Machine-learning estimates for materials that may not exist (not simulated directly)

ML-r2SCAN meta-GGA predicts that TmMnBi [F$\bar{4}$3m] has a formation enthalpy of -0.44 eV atom⁻¹.